# Machine-learning estimates

crystal, symmetry, case, method, remark, result
SrZn₃HfN₄, "Cm, monoclinic", -, ML-HSE06, -, electronic permittivity 5.8
ZrTi₂Ru, "P4/mmm, tetragonal", -, "an ML model of the bands' velocities (r²SCAN, with PBEsol's spin-orbit correction)", -, plasma energy in r2SCAN 4.1 eV
Ga19CuAg4Rh6, I4/mmm, -, ML-r2SCAN, -, estimated band gap 0.0 eV
amorphous Se15S85, -, -, ML-r²SCAN+rVV10, a learned potential made the glass, formation energy 0.1 eV/atom
Gd₃GaO₆(110)/ZnSiO₃(010) junction, -, -, ML-r²SCAN+rVV10, this method failed a lab check, work of separation 1.6 J/m²
Rh12Pt17, I-43m, (100) surface, ML-RPBE, -, adsorption energy of N by RPBE 0.1 eV
Mn2Pd5Pt4, P2/m, -, ML-r2SCAN, -, plasma frequency 3.6 eV
Al₆ZnGe(202̄1), "P6̄m2, hexagonal", -, ML-r2SCAN, -, surface energy 0.8 J/m2